According to ML-r2SCAN with HSE06's shift, amorphous Ta0.91Nb0.09Ox (remark: a learned potential made the glass; this method failed a lab check) has an estimated Tauc gap energy ET of 4.5 eV.

At the ML-r2SCAN meta-GGA level, the interchange of one Ca atom and one Lu atom in Bi3 Ca4 Lu1 O10 (Cm, #8) (charge: 0) shows an E_f (close antisite pair) of 0.1 eV.

According to ML-r2SCAN+rVV10, La3 Mo2 N10 Sc3 (P1, #1) has a formation energy from the elements of -1.5 eV/atom.

At the ML-r2SCAN+rVV10 with HSE06 band edges level, a Ti (0001)/BaWO4 (101) stack shows an n-type barrier height of 1.1 eV.

At the ML model of a dielectric-dependent hybrid + SOC level, KTaO3/NaNbO3 on SrTiO3(001) (remark: this method failed a lab check) shows a ΔEv (KTaO3 relative to NaNbO3) of -0.1 eV.

At the ML-r2SCAN+rVV10 level, the (110) surface plane of Ag1 B1 Cd1 Mg1 Te4 (I-4, #82) shows a surface formation energy of 0.5 J m⁻².

According to ML-r2SCAN meta-GGA, the (101) surface plane of Cr2 Er1 Si2 (I4/mmm, #139) has a work function Φ of 3.4 eV.

According to ML-r2SCAN meta-GGA, NbIr on GaN(10-10) has an interfacial energy of 1.4 J m⁻².